# Surrogate-model predictions (not first-principles results)

| Formula | Symmetry | Case | Theory | Remark | Result |
|---|---|---|---|---|---|
| Ba₂Sr₃Pd | Immm, no. 71 | - | ML-r²SCAN | - | predicted bandgap 0.00 eV |
| In₀.₆₂₅Al₀.₃₇₅As–InAs heterointerface, coherently strained to (001)-oriented InAs₀.₇₅P₀.₂₅ | - | - | ML-HSE06+SOC | this method failed a lab check | conduction band offset of InAs with respect to In₀.₆₂₅Al₀.₃₇₅As -0.49 eV |
| EuAmTl₄P₂S₉ | I-4m2, no. 119 | - | ML-HSE | - | predicted bandgap 1.77 eV |
| amorphous Lu86Al14 oxynitride with 33% N | - | - | ML-r²SCAN | a learned potential made the glass | static dielectric constant 16.9 |
| In(TeO₃)Cl | P2₁/c, no. 14 | (10-1) surface plane | ML-r²SCAN | - | ionization energy 7.26 eV |
| MgTi gate electrode on HfSiO₄ | - | - | ML-r²SCAN | a learned potential made the glass | unrelaxed work of separation 1.57 J m⁻² |
| crystalline Zr3TaN4 on amorphous ZrO2 | - | - | ML-r²SCAN | a learned potential made the glass; this method failed a lab check | effective work function (EWF) 3.73 eV |
| Ge covered by Y₀.₉Ga₀.₁O₁.₅ | - | - | ML-r2SCAN with hybrid band edges | a learned potential made the glass; this method failed a lab check | conduction band offset of Y₀.₉Ga₀.₁O₁.₅ with respect to Ge 2.37 eV |
| LaLi₃S₃ | C2, no. 5 | - | ML-HSE | - | predicted bandgap 3.40 eV |
| β-Al₀.₇₅In₀.₅Ga₀.₇₅O₃–β-Al₀.₂₅In₀.₅Ga₁.₂₅O₃ heterointerface, coherently strained to (−201)-oriented β-Ga₂O₃ | - | - | an ML model of a dielectric-dependent hybrid+SOC | this method failed a lab check | valence band offset of β-Al₀.₇₅In₀.₅Ga₀.₇₅O₃ with respect to β-Al₀.₂₅In₀.₅Ga₁.₂₅O₃ -0.09 eV |
| Ba₀.₅Pb₀.₅TiO₃–SrZrO₃ heterointerface, coherently strained to (001)-oriented KNbO₃ | - | - | an ML model of a dielectric-dependent hybrid+SOC | this method failed a lab check | valence band offset of Ba₀.₅Pb₀.₅TiO₃ with respect to SrZrO₃ 1.33 eV |
| Ho on BP(110) | - | - | ML-r²SCAN | - | interface energy -1.73 J m⁻² |
| ordered K₁.₅Rb₀.₅NaAs | P3m1, no. 156 | - | ML-r²SCAN | - | high-frequency dielectric constant ε∞ (r2SCAN) 6.11 |
| LaMgZrC | P3m1, no. 156 | (11-20) surface plane | ML-r²SCAN | - | surface energy 1.06 J m⁻² |
| ZnAlGeN₃ | Pna2₁, no. 33 | - | ML-r²SCAN | - | heat of formation -0.76 eV atom⁻¹ |
| hexagonal Nb₂GaC(0001) with a face-centered cubic Au(111) overlayer | - | - | ML-r2SCAN+rVV10 | this method failed a lab check | interface separation energy 4.12 J m⁻² |